Learned estimates of DFT results for materials that may not exist (not simulated directly)

Calculations on a-(In$_{2}$O$_{3}$)$_{0.429}$(BaO)$_{0.571}$ with ML-r2SCAN with HSE06's shift (remark: a learned potential made the glass; this method failed a lab check) yield a refractive index n at λ = 633 nm of 2.023.